Calculated results with some random noise added

| crystal | symmetry | system | theory | remark | result |
|---|---|---|---|---|---|
| rutile SnO2 | - | V_Sn defect and Ta at a site normally held by Sn side by side | approximate HSE06 | Ta_Sn–v_Sn(+1) can rearrange into a lower defect; the host may rearrange around Ta_Sn–v_Sn(+1); Ta_Sn–v_Sn can rearrange into a lower defect; v_Sn(0) can rearrange into a lower defect; the host may rearrange around v_Sn(0); v_Sn can rearrange into a lower defect | binding energy for Ta_Sn(+1) + v_Sn(0) → Ta_Sn–v_Sn(+1) 1.43 eV |
| sapphire (Al2O3) | - | nearest-neighbor pair of a Cl_O substitution and substitutional Ca on the Al sublattice | approximate HSE06 | - | binding energy of the pair in charge state +1 0.79 eV |
| cubic BN | - | vacancy of N next to interstitial H | approximate HSE06 | v_N–H_i can rearrange into a lower defect; v_N can rearrange into a lower defect | binding energy (positive if they attract) (v_N(+1) + H_i(-1) → v_N–H_i(0)) 4.27 eV |
| polar orthorhombic HfO2 | - | substitutional scandium on the hafnium sublattice next to a V_O vacancy | approximate HSE06 | - | fixed-charge binding energy (q = -1) -0.26 eV |
| wurtzite AlN | - | Ge on Al's site next to Zr on Al's site | approximate HSE06 | - | binding energy, neutral complex from neutral partners 1.76 eV |
| bixbyite Y2O3 | - | substitutional germanium on the yttrium sublattice next to germanium on the yttrium site | approximate HSE06 | - | binding energy of the pair in charge state +2 0.3 eV |
| β-Si3N4 | - | nearest-neighbor pair of an extra, interstitial O atom and substitutional Si on the N sublattice | approximate HSE06 | Si_N–O_i(+3) can rearrange into a lower defect; the host may rearrange around Si_N–O_i(+3); Si_N–O_i can rearrange into a lower defect | reaction energy gain for Si_N(+2) + O_i(+1) → Si_N–O_i(+3) 4.75 eV |
| β-Ga2O3 | - | Al on Ga's site next to C on O's site | approximate HSE06 | - | pair binding energy at total charge -2 -0.46 eV |
| alpha-quartz SiO2 | - | nearest-neighbor pair of a F atom at an interstitial site and Ge at a Si site | approximate HSE06 | Ge_Si–F_i can rearrange into a lower defect; F_i can rearrange into a lower defect | binding energy (positive if they attract) (between neutral defects) -0.2 eV |
| C | Fd-3m | complex of the O_C substitutional defect and the O-on-C substitution at nearest-neighbour separation | approximate HSE06 | - | binding energy, neutral complex from neutral partners 5.09 eV |
| C-type Sc2O3 | - | Si-on-Sc substitution and a vacant O site on neighbouring sites | approximate HSE06 | - | neutral-state association energy 1.01 eV |
| wurtzite GaN | - | complex of a single N interstitial and N at an interstitial site at nearest-neighbour separation | approximate HSE06 | - | binding energy with the Fermi level at the conduction band's bottom 0.44 eV |
| 2H-MoS2 | P63/mmc | O substituting for S paired with substitutional Ta on the Mo sublattice | approximate HSE06 | - | binding energy of the complex formed via O_S(0) + Ta_Mo(-1) → O_S–Ta_Mo(-1) 0.5 eV |
| 4H-SiC | - | Cl at a C site paired with interstitial N | approximate HSE06 | N_i can rearrange into a lower defect | equilibrium binding energy at mid-gap 1.29 eV |
| monoclinic ZrO2 | - | nearest-neighbour pair of F substituting for O and Y on the Zr sublattice | approximate HSE06 | - | charge-conserving binding energy for F_O(0) + Y_Zr(-1) → F_O–Y_Zr(-1) 0.1 eV |
| zinc-blende GaAs | F-43m | C at a site normally held by As and the N_As substitutional defect side by side | approximate HSE06 | - | E_B (neutral) 0.22 eV |
| ZrSiO4 | I41/amd | N on O's site next to P on Si's site | approximate HSE06 | - | binding energy (positive if they attract) (Fermi level at mid-gap) 0.53 eV |
| c-In2O3 | - | germanium at an indium site paired with a fluorine atom at an interstitial site | approximate HSE06 | Ge_In–F_i can rearrange into a lower defect; F_i(+1) can rearrange into a lower defect; F_i can rearrange into a lower defect | binding energy (positive if they attract) (Fermi level at the host's own trapped hole's level) 0.01 eV |
| InGaZnO4 | P2/m | Al on Zn's site next to a vacancy of O, an ordered alloy | approximate HSE06 | - | complex binding energy with E_F at mid-gap -0.9 eV |
| zinc-blende CdTe | - | nearest-neighbor pair of an extra, interstitial H atom and a P_Te substitution | approximate HSE06 | - | binding energy with the Fermi level at mid-gap 1.38 eV |
| silicon | - | one As atom in place of a host Si atom as a nearest neighbour of Al on the Si sublattice | approximate HSE06 | - | binding energy of the neutral pair 2.64 eV |
| zinc-blende ZnSe | F-43m | vacancy left by a missing Zn atom adjacent to Cl substituting for Se | approximate HSE06 | - | binding energy for E_F pinned at the conduction band's bottom 1.58 eV |
| HfZrO4 | Pc | complex of the H_i defect and a single W atom replacing Hf at nearest-neighbour separation, an ordered alloy | approximate HSE06 | - | equilibrium binding energy at the host's own trapped hole's level -0.07 eV |
| rutile (TiO2) | - | F on O's site next to a vacancy of Ti | approximate HSE06 | sensitive to the host's soft mode; the host may rearrange around F_O–v_Ti(0); F_O–v_Ti can rearrange into a lower defect; the host may rearrange around v_Ti(0) | binding energy in the neutral charge state 1.59 eV |